P21/m Bi2In4S9(101) on R-3m KLaS2(10-14) by ML-r²SCAN+rVV10 with HSE06 band edges -> valence band offset ΔE$_{v}$ (positive if lower in KLaS$_{2}$) 0.17 eV